ML estimates

HfCuF6 [P-1] was studied in ML-r²SCAN+rVV10, where its volume equals 13.6 Å³ per atom.
Y4BaB5O13F5 [P3m1] was studied in ML-r²SCAN, where its strongest infrared line's intensity equals 5473 km/mol.
Rb2PBr3F2 [P-1] was studied in ML-HSE, where its predicted least direct gap equals 3.95 eV.
AlIn2Ag3Se6 [C2] was studied in ML-r²SCAN and r²SCAN+rVV10, where its birefringence equals 0.031.